monoclinic Ag$_{5}$In$_{3}$ in C2/c, no. 15 | ML-DFT (r2SCAN) | spin-orbit-corrected cohesive energy E$_{coh}$: 2.68 eV atom⁻¹